Task: estimate the ML-DFT-r2SCAN result for tetragonal Au6 Cu1 Pt3 Sn2 (#139).
Answer: elastic tensor component C11 198 GPa